Estimates, from a fitted model

Reminder to self: ML-estimated band gap of RbPb$_{1.94}$Co$_{0.06}$Cl$_5$ = 3.2 eV.

Reminder to self: ML-estimated atomic volume of Sr$_2$Mn(PO$_4$)$_2$ = 13.83 Å^3.

Reminder to self: ML-estimated band gap of BaLaCuSe$_3$ = 2.1 eV.

Reminder to self: ML-estimated energy of formation of Ba0.21Cs0.79Ce2Te3 = -1.66 eV per atom.

Reminder to self: ML-estimated band gap of BaTb$_2$O$_4$ = 4.9 eV.

Reminder to self: ML-estimated second-order elastic constant C12 of Sr3Te2O9 = 83 GPa.

Reminder to self: ML-estimated band gap of Bi$_3$Si$_5$N$_9$O = 2.7 eV.

Reminder to self: ML-estimated band gap of Sr$_3$Tm$_{0.08}$Sb$_{0.92}$N$_{0.92}$O$_{0.06}$ = 1.3 eV.